# Properties predicted by machine learning for possibly hypothetical materials

a-(Ga0.86In0.14)2O3
functional: ML-r2SCAN+rVV10
remark: a learned potential made the glass
density ρ: 5.52 g/cm³

rubidium lutetium chloride Rb3Lu2Cl9 (space group No. 167)
functional: ML-r2SCAN+rVV10
modulus of elasticity in shear: 9.4 GPa